# Predictions of a model fitted to DFT for materials that may not exist

formula & space group & system & method & remark & result \\
\hline
amorphous Si79Zr14Ta7 oxynitride with 61% N & - & - & ML-r2SCAN meta-GGA & a learned potential made the glass & DC dielectric constant 9.9 \\
W(110)/ZrSiO$_{4}$(101) (zircon structure) stack & - & - & ML-r2SCAN+rVV10 with HSE06 band edges & - & n-type SBH 2.25 eV \\
orthorhombic Bi$_{2}$SiO$_{5}$(110)/hexagonal MoTe$_{2}$(0001) heterojunction & - & - & ML-r2SCAN+rVV10 with HSE06 band edges & - & hole barrier from Bi$_{2}$SiO$_{5}$ into MoTe$_{2}$ -0.97 eV \\
(B,Ti)O$_{x}$-inserted amorphous SiO$_{2}$/HfO$_{2}$ (inserted cations: 50% B, 50% Ti) & - & - & ML-r2SCAN meta-GGA & a learned potential made the glass; this method failed a lab check; the HfO2 is largely crystalline & change in threshold voltage -0.112 V \\
(100)-oriented platinum diphosphide surface & Pa$\bar{3}$ & from the bulk band edges & ML-r2SCAN meta-GGA & - & valence band maximum below the vacuum level 5.80 eV \\
ZnSrNiCu & R3m & - & ML-r2SCAN+rVV10 & - & plasma frequency ω$_{p}$ 5.11 eV \\
KAgF3 & Pnma & Ag and K on each other's sites, charge: 0 & ML-r2SCAN meta-GGA & - & ΔE for site exchange of a nearby atom pair 1.37 eV \\
Ni3Ta2O8 & Cmce & - & ML-r2SCAN meta-GGA & - & ε$_{s}$ 9.2 \\